Surrogate-model predictions for possibly hypothetical materials (not simulated directly):

Ba8In2Ga (C2/m)
functional: ML-r²SCAN
plasma frequency: 1.27 eV

Sb6Ir5S (Immm)
functional: ML-r²SCAN
plasma frequency: 2.97 eV

Dy3Zn11 (Immm)
functional: ML-r²SCAN
plasma frequency: 4.10 eV

La3Mn10GaSi4 (P-3m1)
functional: ML-r²SCAN
plasma frequency: 1.62 eV

Ga8Fe2Co2NiIr2 (P1)
functional: ML-r²SCAN
plasma frequency: 2.37 eV

Fe3Ir4Os2PtRh2 (P4/mmm)
functional: ML-r²SCAN
plasma frequency: 4.22 eV

Sc3Fe2 (P-3m1)
functional: ML-r²SCAN
plasma frequency: 2.56 eV

SrPd4As6 (C2/c)
functional: ML-r²SCAN
plasma frequency: 1.91 eV

MnGa2Si3 (Cmmm)
functional: ML-r²SCAN
plasma frequency: 3.95 eV

Hf2Mg2Ga2Pt (P1)
functional: ML-r²SCAN
plasma frequency: 2.97 eV

FePt5Ga2 (Cmmm)
functional: ML-r²SCAN
plasma frequency: 2.41 eV

LaMnCuC (P4/nmm)
functional: ML-r²SCAN
plasma frequency: 2.62 eV

LaZnPdGa2 (Imm2)
functional: ML-r²SCAN
plasma frequency: 4.86 eV

Zr9Zn11Cu2 (C2/m)
functional: ML-r²SCAN
plasma frequency: 2.28 eV

Ba4Pd3Pt (Pmm2)
functional: ML-r²SCAN
plasma frequency: 1.74 eV

Sr2CuGa3 (Cm)
functional: ML-r²SCAN
plasma frequency: 3.57 eV

Mg3Zn2Al9 (Immm)
functional: ML-r²SCAN
plasma frequency: 6.82 eV

SrLaRh8B2 (Pm)
functional: ML-r²SCAN
plasma frequency: 3.48 eV

Pd2GaIr8 (P-1)
functional: ML-r²SCAN
plasma frequency: 3.51 eV

NaNi6P4 (P-6m2)
functional: ML-r²SCAN
plasma frequency: 3.37 eV

La3Y2Ga9Co3Ge4 (P63/mmc)
functional: ML-r²SCAN
plasma frequency: 2.02 eV

Ti6CoCuSbSe3 (I4mm)
functional: ML-r²SCAN
plasma frequency: 2.23 eV

Mn2CrTiTe6 (R3)
functional: ML-r2SCAN+rVV10
plasma frequency: 1.57 eV

La4Ga3 (I-43d)
functional: ML-r²SCAN
plasma frequency: 1.79 eV